crystal	space group	theory	E_form [eV per atom]
Rh3 Zn2 Zr2	C2/m, monoclinic	ML-r²SCAN	-0.69
Ga3 Mn1 Pd12 Zn1	P4/mmm, tetragonal	ML-r²SCAN	-0.48
C2 Ca2 Ga1 N5	Pmn21, orthorhombic	ML-HSEsol	-0.72
Br2 Cs2 I4 Ta1	C2/m, monoclinic	ML-HSEsol	-1.25
Cl1 Co3 Ni5	Cmcm, orthorhombic	ML-r²SCAN	-0.02
Cu4 Ga1 Pt5	P4/mmm, tetragonal	ML-r2SCAN+rVV10	-0.30
Ar1 Cd7 Hg14 Se30 Zn7	P4/mmm, tetragonal	ML-r2SCAN+rVV10	-0.44
K3Tl3Mo2S10	P2/c	ML-r2SCAN+U	-0.79